Surrogate-model predictions

P63/mmc SrCuAs(10-10) on P21/c As2Se3(010) | surrogate r2SCAN+rVV10 | work of separation: 0.65 J m-2
Fm-3m NaBr(100) on P4/n SrBr2(001) | surrogate r2SCAN+rVV10 | work of separation: 0.27 J m-2